Surrogate-model predictions for possibly hypothetical materials (not simulated directly)

formula & space group & system & theory & phonon frequency at which cumulative κ_lat reaches 90% of the total [1/cm] \\
\hline
trigonal AlCoO₃ & P3₂21 & 300 K & ML-r²SCAN+U & 251 \\
Tl3F5 & Pnma & at 300 K & ML-r²SCAN+U & 207 \\
hexagonal W₃Bi₂O₁₂ & P6₃ & 300 K & ML-r²SCAN+U & 272 \\
BiInS & P213 & at 300 K & ML-r2SCAN & 52 \\
orthorhombic Bi₃InSe₁₂ & Pmmn & 300 K & ML-r²SCAN+rVV10 & 91 \\
RbDyZnSe3 & Cmcm & at 300 K & ML-r²SCAN+rVV10 & 107 \\
monoclinic K₂TeO₃ & P2₁/c & 300 K & ML-r2SCAN & 130 \\
GaSiTe3 & R-3 & at 300 K & ML-r²SCAN+rVV10 & 69 \\
monoclinic Cu₃Fe₃Cr₃Na₆Te₂O₁₃ & P2 & 300 K & ML-r²SCAN+U & 211 \\
monoclinic Y₃LaSe₆ & P2₁/m & 300 K & ML-r²SCAN+rVV10 & 111 \\
orthorhombic Ga₂In₄I₃Br₃ & Immm & 300 K & ML-r²SCAN+rVV10 & 84 \\
monoclinic V₃Mg₂CaLi₃O₁₂ & P2₁ & 300 K & ML-r2SCAN & 203 \\